Surrogate-model predictions for possibly hypothetical materials.

When ScAuIrO6 in P-31c is calculated with ML-r²SCAN shifted to the HSE06 gap, the refractive index at 589 nm (E ⊥ c) is 3.2.
We ran ML-r²SCAN+rVV10 on monoclinic Ba₂ZnSbP in Cc and found that its predicted hydrostatic deformation potential of the lowest direct gap (dE/d ln V) is 1.2 eV.